- a-S0.53Se0.25As0.22: ML-r2SCAN with HSE06's shift (remark: a learned potential made the glass; this method failed a lab check) estimated E_Tauc 1.90 eV
- a-Si0.4B0.39Zr0.21O1.8: ML-r2SCAN with HSE06's shift (remark: a learned potential made the glass; this method failed a lab check) estimated E_Tauc 5.94 eV
- amorphous Ti74Y16Sr10 oxide: ML-r2SCAN with HSE06's shift (remark: a learned potential made the glass; this method failed a lab check) estimated E_Tauc 4.22 eV
- amorphous Ge10Sb11Te79: ML-r2SCAN with HSE06's shift (remark: a learned potential made the glass; this method failed a lab check) estimated E_Tauc 0.53 eV
- amorphous B50Si27K23 oxide: ML-r2SCAN with HSE06's shift (remark: a learned potential made the glass; this method failed a lab check) estimated E_Tauc 6.92 eV
- a-Se0.49Ge0.4Si0.11: ML-r2SCAN with HSE06's shift (remark: a learned potential made the glass; this method failed a lab check) estimated E_Tauc 0.95 eV
- a-HfO2-CaO-Y2O3 (molar ratio 57.5:32:10.5): ML-r2SCAN with HSE06's shift (remark: a learned potential made the glass; this method failed a lab check) estimated E_Tauc 5.52 eV
- amorphous silicon zirconium oxynitride (Zr/(Si+Zr) = 0.13, N/(N+O) = 0.22): ML-r2SCAN with HSE06's shift (remark: a learned potential made the glass; this method failed a lab check) estimated E_Tauc 4.48 eV
- amorphous silicon phosphorus aluminum yttrium oxynitride (P/(Si+P+Al+Y) = 0.19, Al/(Si+P+Al+Y) = 0.09, Y/(Si+P+Al+Y) = 0.07, N/(N+O) = 0.76): ML-r2SCAN with HSE06's shift (remark: a learned potential made the glass; this method failed a lab check) estimated E_Tauc 4.52 eV
- a-Sb0.4Ge0.29Te0.17Se0.14: ML-r2SCAN with HSE06's shift (remark: a learned potential made the glass; this method failed a lab check) estimated E_Tauc 0.31 eV
- a-Ti0.69La0.25W0.06O1.94: ML-r2SCAN with HSE06's shift (remark: a learned potential made the glass; this method failed a lab check) estimated E_Tauc 4.17 eV
- a-S0.35Te0.29Hf0.18Sb0.18: ML-r2SCAN with HSE06's shift (remark: a learned potential made the glass; this method failed a lab check) estimated E_Tauc 1.27 eV
- amorphous Sb44Ge3Se53: ML-r2SCAN with HSE06's shift (remark: a learned potential made the glass; this method failed a lab check) estimated E_Tauc 1.04 eV
- amorphous Si71Al21W8 oxynitride with 38% N: ML-r2SCAN with HSE06's shift (remark: a learned potential made the glass; this method failed a lab check) estimated E_Tauc 4.33 eV
- amorphous B70La16Al9Ta5 oxide: ML-r2SCAN with HSE06's shift (remark: a learned potential made the glass; this method failed a lab check) estimated E_Tauc 6.08 eV
- amorphous lutetium hafnium oxynitride (Hf/(Lu+Hf) = 0.35, N/(N+O) = 0.63): ML-r2SCAN with HSE06's shift (remark: a learned potential made the glass; this method failed a lab check) estimated E_Tauc 3.01 eV
- amorphous Hf79Al21 oxynitride with 45% N: ML-r2SCAN with HSE06's shift (remark: a learned potential made the glass; this method failed a lab check) estimated E_Tauc 3.46 eV
- a-La0.66Si0.34O1.67: ML-r2SCAN with HSE06's shift (remark: a learned potential made the glass; this method failed a lab check) estimated E_Tauc 5.74 eV
- amorphous Ba78Al22 oxide: ML-r2SCAN with HSE06's shift (remark: a learned potential made the glass; this method failed a lab check) estimated E_Tauc 3.99 eV
- a-In0.5Zn0.3W0.2O1.65: ML-r2SCAN with HSE06's shift (remark: a learned potential made the glass; this method failed a lab check) estimated E_Tauc 3.24 eV
- a-B0.51K0.28Ta0.21O1.43: ML-r2SCAN with HSE06's shift (remark: a learned potential made the glass; this method failed a lab check) estimated E_Tauc 5.23 eV
- amorphous Ta57Zr27Pb16 oxide: ML-r2SCAN with HSE06's shift (remark: a learned potential made the glass; this method failed a lab check) estimated E_Tauc 4.44 eV
- amorphous Ca68Si32 oxynitride with 47% N: ML-r2SCAN with HSE06's shift (remark: a learned potential made the glass; this method failed a lab check) estimated E_Tauc 3.68 eV
- amorphous Ag25Sb38Se37: ML-r2SCAN with HSE06's shift (remark: a learned potential made the glass; this method failed a lab check) estimated E_Tauc 0.53 eV